## Se18H20N2CrO4 [P-1]
ML-r2SCAN+rVV10 results
average speed of sound: 1.7 km s⁻¹

## LiPu2P3 [Immm]
ML-r2SCAN results
r.m.s. Fermi speed: 1.6 ×10⁵ m/s

## AgCd2GeP4 [P-4]
ML-r2SCAN+rVV10 results
volume-normalised absorption cross-section of a small spherical particle in water over 400–700 nm: 8.4 μm²/μm³

## TaB6 [P-3m1]
ML-PBEsol results
Fermi-level density of states: 0.18 per eV per atom

## Ba3ZnAl3Ge2 [P-62m]
ML-r2SCAN results
reflectivity (450 nm): 56 %

## Be2MgWO6 [Fm-3m], C_O defect
ML-r2SCAN with HSE06 band edges results
remark: further charges may be stable
Ec − ε(0/-1): 1.6 eV

## KAuBr4 [P2_1/c]
ML-r2SCAN+rVV10 results
Young's modulus: 16 GPa

## Ba2CaAu3Bi4 [P-4m2]
ML-r2SCAN+rVV10 results
Drude plasma energy (maximum over directions): 4.0 eV

## RbAlTeS [C2/c]
ML-r2SCAN+rVV10 results
atomic volume: 32 Å³ per atom

## AgScSnS4 [Imma]
ML-r2SCAN results
effective mass of holes in the c direction: 1.0 m_e

## CuBa3VO6 [R-3c]
ML-r2SCAN results
hole effective mass in the ab plane: 13 m_e

## Rb2RuF6 [P4_2/mnm]
ML-r2SCAN results
E_ZPE: 43 meV per atom

## Ag2SiAsTe4 [P2/m]
ML-r2SCAN+rVV10 results
reflectivity (550 nm): 67 %

## CuMnIO6 [P63/m]
ML-r2SCAN results
formation energy per atom including spin-orbit coupling: -0.8 eV/atom

## I41/amd Sn(100) on P-31m InSiTe3(0001)
ML-r2SCAN+rVV10 results
d_min (film–substrate): 3.4 Å

## Sr2Cu2In [P4/mbm]
ML-r2SCAN results
interband contribution to ε2 at 2 eV: 11

## VScNiAl [I-4m2]
ML-r2SCAN results
lowest volume plasmon energy Ep: 16 eV

## SrLaYScO5Cl [P4/nmm]
ML-r2SCAN+rVV10 results
E_ZPE: 52 meV per atom

## BaMgAg2Cu [P-3m1]
ML-r2SCAN results
interband contribution to ε2 at 1.25 eV: 22

## GeMn2VO4 [C2]
ML-r2SCAN+U and HSE06 results
maximum longitudinal piezoelectric stress coefficient: 0.9 C/m²

## La2Rh3NiSn4 [P-4m2]
ML-r2SCAN results
ε2 at 633 nm: 13

## KNbMo6S14 [P-6]
ML-HSE06 results
predicted band gap including spin-orbit coupling: 1.6 eV

## BaLaMg2Ru [P4/mmm]
ML-r2SCAN results
average interband dielectric loss factor ε″ over the 800–2500 nm band: 16

## ZrNi2Au6 [C2/m]
ML-r2SCAN results
Drude plasma energy (maximum over directions): 4.3 eV

## LaIr3Au2 [P6/mmm]
ML-r2SCAN results
SOC-corrected cohesive energy: 5.4 eV/atom

## K3CrCl6 [P-31c]
ML-r2SCAN+U results
slope of ln(magnetic moment) vs. ln(volume): 0.0

## Mg2SnO4 [Imma]
ML-DD-r2SCANH results
DD-r2SCANH minimum direct gap minus fundamental gap: 0.02 eV

## La4B3C4 [P-1]
ML-r2SCAN results
reflectivity (550 nm): 31 %

## Bi4Nb2O11 [P-1]
ML-r2SCAN+rVV10 results
theoretical density: 8.3 g cm⁻³

## Y5Zr3TeAs7 [C2/m]
ML-r2SCAN results
reflectivity (633 nm): 33 %

## C2H12GaS2O11P3 [Cc]
ML-HSE06 results
predicted lowest direct bandgap: 6.1 eV

## Sc3MgIr2PdZn2 [Amm2]
ML-r2SCAN results
second-order elastic constant C13: 103 GPa